Estimates for ideal, clean interfaces

1. CuPd(110)/Sc₂Si₂O₇(110) interface: surrogate r2SCAN+rVV10 (remark: this method failed a lab check: a work of adhesion's change between two substrates) separation work 0.96 J/m²